Approximate values: calculated results with some random noise added.

For a phosphorus–indium divacancy (V$_\text{P}$–V$_\text{In}$) in zinc-blende indium phosphide (F-43m), the (0/1+) CTL above the VBM expected from approximate HSE is about 0.2 eV.
The (2+/4+) CTL above the VBM that approximate PBE0 assigns to a vacancy–S defect pair (V$_\text{O}$–S$_\text{O}$) in β-gallium oxide (C2/m) is about 1.73 eV.
The approximate HSE result for the (3-/2-) CTL above the VBM of Mg on Zr's site next to Ti on Zr's site in monoclinic ZrO2 (P21/c) is 4.22 eV.
For As on Ge's site next to a vacancy of O in rutile GeO2 (P42/mnm), we find the approximate PBE0 (1-/1+) CTL above the VBM to be 4.13 eV.
If you need the (0/1+) CTL above the VBM for a Ti–Al defect pair (Ti$_\text{Hf}$–Al$_\text{Si}$) in hafnon (hafnium silicate), approximate PBE0 gives about 1.07 eV.
